Task: estimate the ML-r2SCAN+rVV10 result for Bi (0001)/TiS₃ monolayer.
Answer: ideal work of separation (unrelaxed) 0.4 J/m2

Q: What does ML-r2SCAN+rVV10 give for monolayer MoSi2N4 on HfN(100)?
A: The ideal work of separation (unrelaxed) is 0.8 J/m2.

Task: estimate the ML-r2SCAN+rVV10 result for NiAl (110)/Bi₂Te₃ monolayer.
Answer: ideal work of separation (unrelaxed) 1.0 J/m2

Task: estimate the ML-r2SCAN+rVV10 result for Ti₃C₂Cl₂/ZrS₃ monolayer.
Answer: ideal work of separation (unrelaxed) 0.3 J/m2

Task: estimate the ML-r2SCAN+rVV10 result for Co (0001)/GeS monolayer.
Answer: ideal work of separation (unrelaxed) 2.5 J/m2

Task: estimate the ML-r2SCAN+rVV10 result for W (110)/ZrS₃ monolayer.
Answer: ideal work of separation (unrelaxed) 4.9 J/m2

Q: What does ML-r2SCAN+rVV10 give for graphite/InSe monolayer?
A: The ideal work of separation (unrelaxed) is 0.3 J/m2.

Q: What does ML-r2SCAN+rVV10 give for Td-MoTe₂/MoSi₂N₄ monolayer?
A: The ideal work of separation (unrelaxed) is 0.3 J/m2.

Q: What does ML-r2SCAN+rVV10 give for monolayer WSe2 on Cu(100)?
A: The ideal work of separation (unrelaxed) is 0.9 J/m2.

Task: estimate the ML-r2SCAN+rVV10 result for TaS₂/ZrS₃ monolayer.
Answer: ideal work of separation (unrelaxed) 0.3 J/m2

Task: estimate the ML-r2SCAN+rVV10 result for TiC (100)/Bi₂Te₃ monolayer.
Answer: ideal work of separation (unrelaxed) 0.4 J/m2

Q: What does ML-r2SCAN+rVV10 give for CoSi₂ (111)/WSSe monolayer (S side down)?
A: The ideal work of separation (unrelaxed) is 0.4 J/m2.

Q: What does ML-r2SCAN+rVV10 give for monolayer WSSe (Se side down) on Cu3Au(111)?
A: The ideal work of separation (unrelaxed) is 0.6 J/m2.

Task: estimate the ML-r2SCAN+rVV10 result for Ag (100)/HfS₂ monolayer.
Answer: ideal work of separation (unrelaxed) 0.8 J/m2

Q: What does ML-r2SCAN+rVV10 give for Sn (101)/MoSi₂N₄ monolayer?
A: The ideal work of separation (unrelaxed) is 0.3 J/m2.

Task: estimate the ML-r2SCAN+rVV10 result for Ir (111)/WS₂ monolayer.
Answer: ideal work of separation (unrelaxed) 1.2 J/m2

Q: What does ML-r2SCAN+rVV10 give for HfSiS/MoSSe monolayer (Se side down)?
A: The ideal work of separation (unrelaxed) is 0.3 J/m2.

Q: What does ML-r2SCAN+rVV10 give for Ti₃C₂Cl₂/HfSe₂ monolayer?
A: The ideal work of separation (unrelaxed) is 0.2 J/m2.

Q: What does ML-r2SCAN+rVV10 give for monolayer α-In2Se3 (octahedral In down) on NbS2?
A: The ideal work of separation (unrelaxed) is 0.3 J/m2.

Task: estimate the ML-r2SCAN+rVV10 result for TaC (100)/arsenene monolayer.
Answer: ideal work of separation (unrelaxed) 0.9 J/m2

Task: estimate the ML-r2SCAN+rVV10 result for CoSi₂ (111)/α-In₂Se₃ monolayer (octahedral In down).
Answer: ideal work of separation (unrelaxed) 1.2 J/m2

Q: What does ML-r2SCAN+rVV10 give for ZrC (100)/ZrNCl monolayer?
A: The ideal work of separation (unrelaxed) is 0.5 J/m2.

Q: What does ML-r2SCAN+rVV10 give for graphite/phosphorene monolayer?
A: The ideal work of separation (unrelaxed) is 0.3 J/m2.

Task: estimate the ML-r2SCAN+rVV10 result for monolayer phosphorene on Co(10-10).
Answer: ideal work of separation (unrelaxed) 3.8 J/m2